ML-r2SCAN meta-GGA gives La2ScSi2 [Cm] an estimated energy band gap of 0.0 eV.